ML-r2SCAN+rVV10 gives amorphous Sb0.53As0.33Te0.14 (remark: a learned potential made the glass) a density of 5.9 g/cm3.
ML-r2SCAN+rVV10 predicts that amorphous S0.37Se0.36Sb0.27 (remark: a learned potential made the glass) has a density of 4.3 g/cm3.
ML-r²SCAN predicts that Fe0.76B0.16Ni0.08 glass (remark: a learned potential made the glass) has a density of 7.5 g/cm3.
ML-r2SCAN+rVV10 gives amorphous AlYOx (Al:Y = 87:13) (remark: a learned potential made the glass) a density of 3.5 g/cm3.
ML-r2SCAN+rVV10 gives amorphous Al0.51B0.39P0.1O1.6 (remark: a learned potential made the glass) a density of 2.5 g/cm3.
ML-r2SCAN+rVV10 predicts that amorphous Si46Al36Ti18 oxynitride with 22% N (remark: a learned potential made the glass) has a density of 3.0 g/cm3.
ML-r2SCAN+rVV10 gives amorphous Co47Ti23Y17B13 oxide (remark: a learned potential made the glass) a density of 4.7 g/cm3.
ML-r2SCAN+rVV10 gives amorphous Sc0.84Hf0.12Zr0.04Ox (remark: a learned potential made the glass) a density of 4.7 g/cm3.
ML-r2SCAN+rVV10 gives amorphous Ti0.41Al0.35Zr0.24O1.82 (remark: a learned potential made the glass) a density of 4.1 g/cm3.
ML-r2SCAN+rVV10 gives amorphous 50.6HfO2·13.9Y2O3·12.7Al2O3·22.8SiO2 (remark: a learned potential made the glass) a density of 6.2 g/cm3.
ML-r2SCAN+rVV10 gives amorphous Si49Zr32La11P8 oxide (remark: a learned potential made the glass) a density of 3.7 g/cm3.
ML-r2SCAN+rVV10 predicts that amorphous Al0.56B0.44Ox (remark: a learned potential made the glass) has a density of 2.6 g/cm3.
ML-r2SCAN+rVV10 predicts that amorphous scandium lanthanum oxynitride (Sc0.66La0.34O0.297N0.802) (remark: a learned potential made the glass) has a density of 4.9 g/cm3.
ML-r2SCAN+rVV10 gives amorphous Hf72Lu28 oxynitride with 50% N (remark: a learned potential made the glass) a density of 10.0 g/cm3.
ML-r2SCAN+rVV10 gives amorphous Ti69Pb21Nb10 oxide (remark: a learned potential made the glass) a density of 5.2 g/cm3.
ML-r2SCAN+rVV10 gives amorphous Ga45Ti15S40 (remark: a learned potential made the glass) a density of 4.2 g/cm3.
ML-r2SCAN+rVV10 gives amorphous Ti63Ge14Si12La11 oxide (remark: a learned potential made the glass) a density of 4.1 g/cm3.
ML-r2SCAN+rVV10 gives amorphous lanthanum boron aluminum oxynitride (La0.66B0.31Al0.03O1.072N0.285) (remark: a learned potential made the glass) a density of 5.5 g/cm3.
ML-r2SCAN+rVV10 gives amorphous W0.75Mg0.16Sr0.09O2.5 (remark: a learned potential made the glass) a density of 5.4 g/cm3.
ML-r2SCAN+rVV10 predicts that amorphous Si0.68P0.32O2.16 (remark: a learned potential made the glass) has a density of 2.3 g/cm3.
ML-r2SCAN+rVV10 gives amorphous Si0.3Se0.26Ge0.24Te0.2 (remark: a learned potential made the glass) a density of 4.2 g/cm3.
ML-r2SCAN+rVV10 predicts that amorphous S0.65Ge0.28Te0.07 (remark: a learned potential made the glass) has a density of 2.9 g/cm3.
ML-r2SCAN+rVV10 predicts that amorphous 35.5La2O3·58.2SiO2·6.4Al2O3 (remark: a learned potential made the glass) has a density of 4.7 g/cm3.
ML-r2SCAN+rVV10 predicts that amorphous Si53Y36B11 oxynitride with 20% N (remark: a learned potential made the glass) has a density of 3.6 g/cm3.
ML-r2SCAN+rVV10 predicts that amorphous Ge30Sb9Te32Se29 (remark: a learned potential made the glass) has a density of 5.1 g/cm3.
ML-r2SCAN+rVV10 predicts that amorphous BAlOx (B:Al = 79:21) (remark: a learned potential made the glass) has a density of 2.0 g/cm3.
ML-r2SCAN+rVV10 gives amorphous Al0.44Hf0.38Ta0.18O1.87 (remark: a learned potential made the glass) a density of 6.9 g/cm3.
ML-r2SCAN+rVV10 predicts that amorphous yttrium lanthanum oxynitride (Y0.73La0.27O1.225N0.183) (remark: a learned potential made the glass) has a density of 5.4 g/cm3.
ML-r2SCAN+rVV10 gives amorphous gallium indium zinc oxide (In/(Ga+In+Zn) = 0.33, Zn/(Ga+In+Zn) = 0.28) (remark: a learned potential made the glass) a density of 5.9 g/cm3.
ML-r2SCAN+rVV10 gives amorphous Se0.52In0.23Sb0.16Te0.09 (remark: a learned potential made the glass) a density of 5.5 g/cm3.
ML-r²SCAN predicts that Fe0.76Ni0.1Zr0.09Ti0.05 glass (remark: a learned potential made the glass) has a density of 7.5 g/cm3.
ML-r2SCAN+rVV10 gives amorphous S0.44Ge0.4Sb0.16 (remark: a learned potential made the glass) a density of 4.1 g/cm3.